# Predictions of a model fitted to DFT for materials that may not exist

Calculations on Au(001) deposited on berlinite-type AlPO4(10−12) with ML-r2SCAN+rVV10 with HSE06 band edges yield an n-type Schottky barrier height of 3.3 eV.
Calculations on CuZn(110) deposited on rock salt-type LiCl(001) with ML-r2SCAN+rVV10 with HSE06 band edges yield an n-type Schottky barrier height of 4.4 eV.
With ML-r2SCAN+rVV10 with HSE06 band edges, we obtain for Bi(0001) deposited on lithiophosphate-type Li3PO4(110) an n-type Schottky barrier height of 5.1 eV.
Calculations on CuZn(110) deposited on C(110) (diamond type) with ML-r2SCAN+rVV10 with HSE06 band edges yield an n-type Schottky barrier height of 4.2 eV.
With ML-r2SCAN+rVV10 with HSE06 band edges, we obtain for Co(0001) deposited on Ga2O3(11−20) (corundum type) an n-type Schottky barrier height of 0.9 eV.
Calculations on Ir(111) deposited on wurtzite-type BeO(11−20) with ML-r2SCAN+rVV10 with HSE06 band edges yield an n-type Schottky barrier height of 5.8 eV.
Calculations on Pb(111) deposited on baryte-type BaSO4(001) with ML-r2SCAN+rVV10 with HSE06 band edges yield an n-type Schottky barrier height of 3.9 eV.
Calculations on Pd(001) deposited on C(110) (diamond type) with ML-r2SCAN+rVV10 with HSE06 band edges yield an n-type Schottky barrier height of 4.0 eV.